ML-DFT-r2SCAN predicts that K₂H₂P₂O₆·2H₂O (P2₁/c) has an average electron effective mass of 0.87 m_e.
ML-HSE06 with spin–orbit coupling gives AlAs0.8125Sb0.1875/In0.8125Al0.1875P on InAs0.5P0.5(001) (remark: this method failed a lab check) a valence band discontinuity ΔEv (positive if higher in the first layer) of 0.27 eV.
ML-r2SCAN+rVV10 predicts that the (1-10) NbRuS₄ surface (P1) has a work function Φ of 5.90 eV.
ML-r2SCAN+rVV10 gives LaSeCl (R-3m) an average electron effective mass of 1.24 m_e.
ML-r2SCAN+rVV10 predicts that the (01-11) Ti₂Ga₃Mo₄ surface (P-3m1) has a work function Φ of 4.16 eV.
ML-DFT-HSE06 gives Mg₆Zn₂CdHg₃S₁₂ (P-1) an estimated band gap of 2.71 eV.
ML-r2SCAN+rVV10 with HSE06 band edges gives lithium replacing silver in Ag₂MgSiTe₄ (I-42m) (in the growth that favours it most) (remark: further charges may be stable) a defect formation energy at mid-gap of 0.07 eV.
ML-DFT-r2SCAN predicts that O-doped Pt at 550 K has a free energy of grain boundary segregation of -0.53 eV.
ML-DFT-r2SCAN gives the (10-11) Ti₂W₂C₃ surface (P-3m1) a work function Φ of 3.87 eV.
ML-DFT-r2SCAN predicts that the (100) surface of Y2Zn2Al (Cmmm) has a surface energy γ of 1.36 J m-2.
ML-RPBE gives the (111) RuMg₂Sn surface (P4₂/mnm) an E_ads(H) from RPBE of -0.69 eV.
ML-DFT-r2SCAN gives Nb₆Mo₅Rh (Immm) an unscreened plasma frequency of 5.24 eV.